Surrogate-model predictions

surrogate r²SCAN+rVV10 run on Nb(110) (Im-3m) on ZnGeN2(010) (Pna2_1) (remark: this method failed a lab check: work of separation) finished: work of separation W_sep = 3.2 J m⁻²
surrogate r²SCAN+rVV10 run on CuBS2(110) (I-42d) on RbAlF4(100) (P4/mbm) finished: work of separation W_sep = 0.3 J m⁻²
surrogate r²SCAN+rVV10 run on AlAs(110) (F-43m) on Cu2SiSe3(010) (Cc) finished: work of separation W_sep = 1.6 J m⁻²
surrogate r²SCAN+rVV10 run on Co2MnSn(100) (Fm-3m) on Ba3P4(100) (Fdd2) (remark: this method failed a lab check: work of separation) finished: work of separation W_sep = 2.5 J m⁻²
surrogate r²SCAN+rVV10 run on P63/mmc Re(10-10) on R-3m SmSI(0001) (remark: this method failed a lab check: work of separation) finished: work of separation W_sep = 0.5 J m⁻²
surrogate r²SCAN+rVV10 run on ZrGe2(001) (Cmcm) on CoSi2(111) (Fm-3m) finished: work of separation W_sep = 2.3 J m⁻²
surrogate r²SCAN+rVV10 run on SrCu2O2(100) (I4_1/amd) on CaWO4(101) (I4_1/a) finished: work of separation W_sep = 0.9 J m⁻²
surrogate r²SCAN+rVV10 run on P-62m Pd2Si(10-10) on Cmcm ZrSi(001) finished: work of separation W_sep = 3.2 J m⁻²